rhombohedral Hf3NbSe8 (hafnium niobium selenide) (space group R-3m) / ML-r2SCAN+rVV10 / formation energy per atom -1.37 eV atom⁻¹